Learned estimates of DFT results for known or invented materials (not first-principles results):

With ML-r2SCAN+rVV10, we obtain for a P-3m1 SnS2 (0001)/P63/mmc CuScO2 (10-10) stack (remark: this method failed a lab check) a work per unit area to separate the interface into two free surfaces of 0.38 J m⁻².
With ML-DFT (r2SCAN), we obtain for Y2Lu6Zr2P5Se5 (P4mm) a shear modulus of elasticity of 61 GPa.
Calculations on the (10-10) face of Y3In (P63/mmc) with ML-DFT (r2SCAN) yield a specific surface energy of 0.98 J m⁻².
With ML-hybrid DFT (HSE06), we obtain for a-Al10Ge20Te70 (remark: a learned potential made the glass) an estimated band gap E_g excluding band-tail states of 1.32 eV.